| Formula | Space group | Theory | Result |
|---|---|---|---|
| Ir6Ta12Zr18C19 | Fd-3m, #227 | ML-r2SCAN, quasi-harmonic to first order | αV/3 at 300 K (r2SCAN) 5.4 ppm/°C |
| Li2TcP | F-43m | ML-r2SCAN+rVV10, quasi-harmonic to first order | αV/3 at 300 K (r2SCAN) 18.4 ppm/°C |
| HgLi2SiC2 | I-42d, #122 | ML-DFT (r2SCAN) | average linear thermal expansion coefficient at 300 K 13.0 ppm/°C |
| ZnBaSi | P4/nmm, #129 | ML-r2SCAN, quasi-harmonic to first order | αV/3 at 300 K (r2SCAN) 16.7 ppm/°C |
| CoCa8Si2P21 | C2, #5 | ML-DFT (r2SCAN) | average linear thermal expansion coefficient at 300 K 12.1 ppm/°C |
| HfTa3Ga2 | Fmm2 | ML-r2SCAN, quasi-harmonic to first order | αV/3 at 300 K (r2SCAN) 7.0 ppm/°C |
| Ni4La2Sb3P | P-4m2, #115 | ML-r2SCAN, quasi-harmonic to first order | αV/3 at 300 K (r2SCAN) 13.7 ppm/°C |
| Sn4Ca3SrO12 | Pm, #6 | ML-r2SCAN, quasi-harmonic to first order | αV/3 at 300 K (r2SCAN) 8.0 ppm/°C |